These calculated values have been blurred a little, so none is exact.

Method: approximate r²SCAN; property: vacancy formation energy E_f; structure: Pd migration by the vacancy mechanism in Rh (Fm-3m, fcc, on Rh's site, paired with a vacancy of Rh); value: about 1.74 eV.
When As on Si's site next to As on Si's site in alpha-quartz SiO2 (P3221) (remark: the host may rearrange around As_Si–As_Si(-2)) is treated with approximate HSE06, the metastable (-/2-) defect level below the bottom of the conduction band is 2.3 eV.
The EF − Ev at the interface obtained with approximate r²SCAN+rVV10 with HSE06 band edges for a LaBi(100)/Ga₂AsP(100) [zincblende (110)] stack (remark: this method failed a lab check: a barrier's change between two metals on one substrate) is about 0.45 eV.
According to approximate HSE06+SOC, the valence band discontinuity ΔEv (positive if higher in In₀.₄₃₇₅Al₀.₅₆₂₅As) for the InₓAl₁₋ₓAs (x = 0.4375)/InP heterojunction, strained to InP (001) equals about 0.1 eV.
Result for a VN(100)/Sr₂Ta₂O₇(010) stack (remark: this method failed a lab check: a barrier's change between two metals on one substrate), approximate r²SCAN+rVV10 with HSE06 band edges level, EF − Ev at the interface: 4.10 eV.
In the approximate HSE06+SOC description of Sn for Si in plane 3 (site 4, with 4 Si as neighbours) at a contact of amorphous Ti0.50Si0.50 on Si, sample 14, the electron barrier height shift is 0.11 eV.
Evaluating the EF − Ev at the interface for Pm-3m LaSn3(111) on Fm-3m Na2S(111) (remark: this method failed a lab check: a barrier's change between two metals on one substrate) with approximate r²SCAN+rVV10 with HSE06 band edges gives about 2.59 eV.
Approximate HSE06 predicts the (-/2-) defect level below the bottom of the conduction band for a zinc substitutional on gallium neighboring a lithium substitutional on gallium in wurtzite gallium nitride to be 1.99 eV.
